an In0.375Ga0.625As0.375Sb0.625/In0.5625Al0.1875Ga0.25As heterostructure grown on GaSb(001) was studied in ML-HSE06 + spin-orbit coupling (remark: this method failed a lab check), where its valence band lineup (first layer measured from the second layer) equals 0.39 eV.